Estimated by a model fitted to DFT

When cuprite Cu2O(110) on cubic RbCaF3(100) is calculated with ML-r²SCAN+rVV10, the ideal work of separation (W_sep) is 0.88 J m-2.